Estimates, from a fitted model

For each compound: ML-estimated hardness [GPa]; ML-estimated average atomic volume [Å³]; ML-estimated polycrystalline bulk modulus [GPa]; ML-estimated shear modulus [GPa]; ML-estimated Debye θ [K]
As4Ca3Ga2: 4.45 24.0 53 31.9 293
Cs0.92K0.08TmHgSe3: 1.27 30.2 28 15.8 150
GeBMo: 12.4 12.13 210 149 575
MoO8Si2Zn: 7.7 13.45 71 34.0 434
Mg0.57Cu0.43: 3.88 17.02 64 31.5 367
As4NiRh3Si2Zr: 8.1 15.44 160 69 346
Hf0.91Zr0.09B2: 20.3 9.96 260 249 725
Pd0.95Rh0.05: 0.79 14.83 190 48.8 279
CoMnSi4: 12.2 12.88 160 99 656
Cu2.7SnAu0.3: 4.84 14.57 120 41.8 271
Cr2Cd2Cu2Ni4Pt: 3.00 13.39 150 58 300
Zr2IrPd5C: 5.6 14.77 190 66 258
As6Re4Se3: 5.6 18.95 79 51 265
Be3Fe2Ge6O18: 9.5 11.81 130 53 528
Pt4.45Rh1.55: 0.79 14.69 270 82 279
Sr3ZnNb2S9: 3.17 22.5 62 27.1 286
CuGeZr: 5.8 16.25 130 77 406
B4ErPd (Pbam): 19.1 10.33 190 124 559
DyInSi: 3.27 21.9 75 43.6 287
AlCr3Ga4: 4.38 14.43 110 59 384
As2Mg2Sr: 4.19 25.0 49 38.0 346
ZnTa4C3: 8.0 12.59 250 137 436
As4GaS4Te4: 1.15 26.6 27 14.2 192
Ta2Ti: 3.63 18.02 150 40.6 210